ML estimates for known or invented materials (not calculations):

At the ML-DFT-r2SCAN level, Y4Cu4Ge8Rh3C (I-4) shows a shear modulus G of 48.3 GPa.